Crystal & Symmetry & Theory & Static dielectric constant \\
\hline
KZnScTe3 & Cmcm & ML-r²SCAN and r²SCAN+rVV10 & 15.3 \\
CdF$_{5}$Sc & I4$_{1}$/amd & ML-r²SCAN & 9.1 \\
Cs2PdH4 & Fddd & ML-r²SCAN & 6.40 \\
Rb$_{3}$ScSe$_{6}$Y$_{2}$ & C2/m & ML-r²SCAN & 12.2 \\
GeTe$_{4}$Tl$_{2}$Zn & I$\bar{4}$2m & ML-r²SCAN+rVV10, with PBEsol+U's ε∞ & 30.7 \\
CsMnP & P4/nmm & ML-r²SCAN and HSE06 & 10.5 \\
O$_{2}$Y & C2/c & ML-r²SCANh & 11.3 \\
gallium(II) bromide (GaBr$_{2}$) & Pnna & ML-r²SCAN and r²SCAN+rVV10 & 16.8 \\
As$_{3}$K$_{3}$O$_{18}$Sn$_{4}$Ta$_{2}$ & Pbcm & ML-r²SCAN & 18.7 \\
CaCoOS & P63mc & ML-r²SCAN & 10.3 \\
ordered HgTe$_{0.25}$Se$_{0.75}$ & C2 & ML-r²SCAN and r²SCAN+rVV10 & 22.8 \\
HfNb$_{2}$O$_{10}$U & Fddd & ML-r²SCAN & 21.4 \\
Mo3Pb4WO16 & I222 & ML-PBEsol+U & 30.0 \\
ordered MgSn$_{0.5}$Si$_{0.5}$N$_{2}$ & Pc & ML-r²SCANh & 8.5 \\
Mn2Tc3O8 & C2/m & ML-r²SCAN+U and HSE06 & 13.6 \\
BaFeO$_{8}$V$_{2}$ & P1 & ML-r²SCAN+U and HSE06 & 15.2 \\
IrNi$_{2}$O$_{4}$ & I$\bar{4}$2d & ML-r²SCANh & 12.6 \\
GeNa$_{4}$Se$_{4}$ & P$\bar{4}$2$_{1}$c & ML-r²SCAN & 8.6 \\
LuMoO$_{3}$ & Pnma & ML-r²SCAN+U+rVV10, with HSE06's ε∞ & 19.2 \\
titanium oxybromide (TiOBr) & Pmmn & ML-r²SCAN+U+rVV10 and HSE06 & 11.1 \\
CaO$_{4}$P$_{2}$ & C2 & ML-r²SCAN and r²SCAN+rVV10 & 6.14 \\
MgSc2ON2 & P21/m & ML-r²SCAN & 32.7 \\
O$_{6}$PdSr$_{2}$Zr & Fm$\bar{3}$m & ML-r²SCAN & 26.7 \\
silver sulphite (Ag$_{2}$SO$_{3}$) & P2$_{1}$/c & ML-r²SCAN & 9.4 \\